{"compound": "Te impurity in Cu at T = 650 K", "method": "ML-r²SCAN", "free energy of segregation to grain boundaries [eV]": -0.94}
{"compound": "Ir in Pt at 650 K", "method": "ML-r²SCAN", "free energy of segregation to grain boundaries [eV]": 0.05}
{"compound": "Tl impurity in W at T = 500 K", "method": "ML-r²SCAN", "free energy of segregation to grain boundaries [eV]": -1.90}
{"compound": "Mg impurity in Ag at T = 700 K", "method": "ML-r²SCAN", "free energy of segregation to grain boundaries [eV]": -0.13}
{"compound": "Bi in Ru at 600 K", "method": "ML-r²SCAN", "free energy of segregation to grain boundaries [eV]": -1.05}
{"compound": "Ta in W at 500 K", "method": "ML-r²SCAN", "free energy of segregation to grain boundaries [eV]": -0.23}
{"compound": "Ni in Ru at 500 K", "method": "ML-r²SCAN", "free energy of segregation to grain boundaries [eV]": -0.38}
{"compound": "Tc impurity in Mo at T = 600 K", "method": "ML-r²SCAN", "free energy of segregation to grain boundaries [eV]": -0.37}
{"compound": "Bi impurity in Cu at T = 500 K", "method": "ML-r²SCAN", "free energy of segregation to grain boundaries [eV]": -1.04}
{"compound": "Mn impurity in Ni at T = 400 K", "method": "ML-r²SCAN", "free energy of segregation to grain boundaries [eV]": -0.23}
{"compound": "Sc impurity in Al at T = 650 K", "method": "ML-r²SCAN", "free energy of segregation to grain boundaries [eV]": -0.37}
{"compound": "Mn impurity in Cu at T = 600 K", "method": "ML-r²SCAN", "free energy of segregation to grain boundaries [eV]": -0.23}